Surrogate-model predictions

Calculations on vacancy-assisted diffusion of substitutional nitrogen on silicon sites in 4H-SiC (q = -1) with ML-predicted r²SCAN yield a migration barrier of 6.26 eV.